Values estimated by a neural network for known or invented materials (not simulated directly)

With ML-r²SCAN+U, we obtain for a neutral O vacancy in MgFe2PdO6 (R3) (O-rich) an E_form of 2.47 eV.
Calculations on a neutral Pd vacancy in NbAl5Cd3CoPd6 (Fm-3m) (Pd-rich) with ML-r²SCAN yield an E_form of 1.20 eV.
With ML-r²SCAN, we obtain for a neutral vacancy on the O sublattice in Y3Zr5O8 (R-3m, #166) (at the O-rich extreme) an E_form of 6.03 eV.
Calculations on a neutral vacancy on the Gd sublattice in GdLaO3 (Pnma, #62) (at the Gd-rich extreme) with ML-r²SCAN yield an E_form of 12.65 eV.
With ML-r²SCAN, we obtain for a neutral O vacancy in Ca5Co3Si4O16 (P-1) (O-rich) an E_form of 5.64 eV.
Calculations on a neutral Si vacancy in ZrMnSi2 (Pbam) (Si-rich) with ML-r²SCAN yield an E_form of 2.22 eV.
With ML-r²SCAN, we obtain for a neutral vacancy on the N sublattice in ZnHfN2 (P3m1, #156) (at the N-rich extreme) an E_form of 3.44 eV.
Calculations on a neutral vacancy on the P sublattice in Ti4PSe5 (C2/m, #12) (at the P-rich extreme) with ML-r²SCAN yield an E_form of 3.62 eV.
Calculations on a neutral vacancy on the N sublattice in Li25Zr12CN23 (P1, #1) (at the N-rich extreme) with ML-r²SCAN yield an E_form of 4.14 eV.
With ML-r²SCAN, we obtain for a neutral vacancy on the Se sublattice in Na3AuW2In4Se8 (P-1, #2) (at the Se-rich extreme) an E_form of 2.63 eV.
Calculations on a neutral vacancy on the Bi sublattice in CsAg2Bi2 (P2_1/m, #11) (at the Bi-rich extreme) with ML-r²SCAN+rVV10 yield an E_form of 0.77 eV.
With ML-r²SCAN, we obtain for a neutral N vacancy in Mg3SiPN5 (P21/c) (N-rich) an E_form of 4.27 eV.
With ML-r²SCAN, we obtain for a neutral vacancy on the Ir sublattice in Ir5ZnIn2B2 (P4/mbm, #127) (at the Ir-rich extreme) an E_form of 0.80 eV.
Calculations on a neutral vacancy on the Ba sublattice in Ba6AgN2 (C2/m, #12) (at the Ba-rich extreme) with ML-PBEsol yield an E_form of 1.41 eV.
Calculations on a neutral vacancy on the Ag sublattice in Pt3Ag4 (R-3m, #166) (at the Ag-rich extreme) with ML-r²SCAN+rVV10 yield an E_form of 0.99 eV.
With ML-r²SCAN, we obtain for a neutral vacancy on the O sublattice in Ac2Sb3O9H3 (Pnma, #62) (at the O-rich extreme) an E_form of 3.18 eV.
With ML-r²SCAN, we obtain for a neutral vacancy on the N sublattice in ScTa3N6 (C2, #5) (at the N-rich extreme) an E_form of 2.23 eV.
With ML-r²SCAN, we obtain for a neutral vacancy on the Sn sublattice in FeCoSn (P2_1/m, #11) (at the Sn-rich extreme) an E_form of 1.44 eV.
Calculations on a neutral vacancy on the O sublattice in Ba2Ca2MnFe3O12 (Pm, #6) (at the O-rich extreme) with ML-r²SCAN+U yield an E_form of 0.26 eV.
With ML-r²SCAN, we obtain for a neutral B vacancy in Ba2Al5SiB (Cccm) (B-rich) an E_form of 1.23 eV.
Calculations on a neutral vacancy on the In sublattice in Ti4InN (P6_3/mmc, #194) (at the In-rich extreme) with ML-r²SCAN yield an E_form of 3.03 eV.
With ML-r²SCAN, we obtain for a neutral vacancy on the Ge sublattice in La4Mg7Ge6 (C2/m, #12) (at the Ge-rich extreme) an E_form of 2.54 eV.
Calculations on a neutral vacancy on the Sb sublattice in La4InSbN (Cmcm, #63) (at the Sb-rich extreme) with ML-r²SCAN yield an E_form of 4.20 eV.
With ML-r²SCAN, we obtain for a neutral vacancy on the Al sublattice in cobalt aluminide (C2/m, #12) (at the Al-rich extreme) an E_form of 2.72 eV.
With ML-r²SCAN+U, we obtain for a neutral vacancy on the As sublattice in AsNbF6 (Fm-3m, #225) (at the As-rich extreme) an E_form of 0.27 eV.
Calculations on a neutral vacancy on the Sn sublattice in CdSn2Pb2S9 (P321, #150) (at the Sn-rich extreme) with ML-r²SCAN yield an E_form of 2.81 eV.
Calculations on a neutral vacancy on the O sublattice in KTmAgO2 (Pc, #7) (at the O-rich extreme) with ML-r²SCAN yield an E_form of 5.88 eV.
With ML-r²SCAN+rVV10, we obtain for a neutral vacancy on the Sb sublattice in double perovskite Ca2ScSbO6 (at the Sb-rich extreme) an E_form of 12.26 eV.
With ML-r²SCAN, we obtain for a neutral vacancy on the N sublattice in CaTi2CN2 (P-3m1, #164) (at the N-rich extreme) an E_form of 2.76 eV.
Calculations on a neutral Cu vacancy in CuHg2InSe4 (Cm) (Cu-rich) with ML-r²SCAN yield an E_form of 0.48 eV.
With ML-r²SCAN, we obtain for a neutral vacancy on the O sublattice in Ni3Ga4O9 (Cmm2, #35) (at the O-rich extreme) an E_form of 3.99 eV.
Calculations on a neutral vacancy on the Mn sublattice in LaMnBi2 (P4/nmm, #129) (at the Mn-rich extreme) with ML-r²SCAN yield an E_form of 0.22 eV.